Task: estimate the ML-HSE06 result for C₂₄H₂₂Mn₃N₂₈ in C2.
Answer: predicted least direct gap 2.08 eV

Task: estimate the ML-HSE06 result for HK₃MgO₈P₂ in C2/m.
Answer: predicted least direct gap 7.11 eV